Compound  Symmetry  System  Theory  Remark  Transition level above valence band (0/-1) [eV]
Ga₂LuN₃  Imm2, orthorhombic  N_{Ga}  ML-HSE06 hybrid DFT  further charges may be stable  2.06
Bi6SeO12  R-3  N on O's site  ML-HSE06 hybrid DFT  further charges may be stable  1.27